Estimates, from a fitted model

For each compound: ML-estimated Debye temperature [K]; ML-estimated Young modulus [GPa]; ML-estimated formation enthalpy [eV/atom]
IrLaPt4Si2 250, 170, -0.9
NdPt2Ni9 340, 190, -0.24
Mn3IrSn 330, 160, -0.19
ScTiNbVBr 300, 110, -0.57
YAl6Ni6 (#63) 500, 210, -0.61
Fe1.023Sb0.97P0.03 330, 150, -0.09
Ca3Ta2NiO9 (#164) 490, 210, -3.1
Mg2PbS4 270, 59, -1.1
EuCu13 310, 120, -0.06
V2Sn1.616Al18.584 420, 130, -0.12
LaNi2Au2 200, 90, -0.41
LaFeAsO0.9F0.1 310, 110, -2.0
SrFeSi2O6 510, 130, -3.0
LuPdGa 230, 100, -0.9
Cs2GeP2 160, 23, -0.52
Au0.11Pd0.89Te2 210, 72, -0.28
AlCr0.94V0.06 520, 180, -0.19
NbIrBe4 560, 330, -0.44
CaCu2As2 280, 80, -0.58
Co2ZrGa 400, 200, -0.55
SrZnSiO6 450, 110, -2.2
Eu4As2Pb3S4 200, 62, -1.4
Ti3Al0.59P0.41 440, 170, -0.51
NbAlGa2 490, 230, -0.38